Values estimated by a neural network for real and hypothetical materials

Cl$_{2}$FKMg (#123) by ML-r2SCAN+rVV10 → effective mass (holes) 1.83 m₀
B$_{2}$NbO$_{6}$Sr (#2) by ML-DFT-r2SCAN → effective mass (holes) 9.3 m₀
Al$_{2}$In$_{2}$Se$_{7}$Sn (#7) by ML-r2SCAN+rVV10 → effective mass (holes) 1.77 m₀
Ba$_{2}$BiFe$_{6}$O$_{14}$Y (#4) by ML-r2SCAN+U → effective mass (holes) 8.7 m₀
Cu$_{2}$Se$_{2}$SiTe$_{2}$Zn (#42) by ML-HSE06 with spin-orbit coupling where it matters, averaged at 300 K, over all directions → average hole effective mass (HSE06) 0.40 m₀
Sr4Sc2Ir2F23 (P63) by ML-DFT-r2SCAN → effective mass (holes) 29.2 m₀
P$_{7}$Ra$_{6}$RbS$_{22}$Sr (#152) by ML-r2SCAN+rVV10 → effective mass (holes) 2.85 m₀
As$_{2}$K$_{3}$Te$_{4}$ (#14) by ML-DFT-r2SCAN → effective mass (holes) 2.16 m₀
B$_{10}$Br$_{2}$H$_{8}$N$_{2}$Zn (#15) by ML-r2SCAN+rVV10 → effective mass (holes) 4.7 m₀
Al$_{2}$NiO$_{4}$ (#15) by ML-r2SCAN+U → effective mass (holes) 4.6 m₀
ClCr$_{2}$F$_{3}$Li$_{6}$O$_{7}$ (#2) by ML-DFT-r2SCAN → effective mass (holes) 11.8 m₀
CoK$_{6}$S$_{3}$Se (#119) by ML-r2SCAN+rVV10 → effective mass (holes) 13.4 m₀
C8H10Cd2F4O10S (P-1) by ML-r2SCAN+rVV10 → effective mass (holes) 12.2 m₀
FeFr$_{3}$H$_{6}$ (#64) by ML-DFT-r2SCAN → effective mass (holes) 24.3 m₀
C$_{18}$H$_{10}$B$_{2}$S$_{2}$ (#31) by ML-r2SCAN+rVV10 → effective mass (holes) 3.4 m₀
AlCr$_{2}$K$_{2}$O$_{11}$TlZn$_{2}$ (#164) by ML-DFT-r2SCAN → effective mass (holes) 3.9 m₀